Surrogate-model predictions

* P63/mmc Mg(10-10)/P4/mmm K2PdCl4(100): ML-predicted r2SCAN+rVV10 (remark: this method failed a lab check: work of separation) work of separation 0.69 J/m²
* Pm-3m Ca3BiN(100)/Fm-3m PbSe(100): ML-predicted r2SCAN+rVV10 work of separation 0.94 J/m²
* Pm-3m LaSn3(110)/I41/a CaWO4(112): ML-predicted r2SCAN+rVV10 (remark: this method failed a lab check: work of separation) work of separation 0.86 J/m²
* Cmcm BaPd(010)/Fd-3m NdMg2(111): ML-predicted r2SCAN+rVV10 work of separation 1.08 J/m²